Estimates, from a fitted model

Columns: ML-estimated band gap [eV]; ML-estimated highest phonon frequency [cm⁻¹]
Y0.15La0.85IO: 4.67 489
Tm0.2Er0.8Ni0.96Sb [F-43m]: 0.16 203
Cu0.01Ca0.99TcO3: 1.24 747
DyKO3Pd [C2/m]: 1.72 614
AlSSbZn: 1.52 404
YCo0.9Sn0.1O3: 1.54 675
Rb2Ti2Ag2Te7: 0.16 253
In0.36Al1.64O3: 5.84 843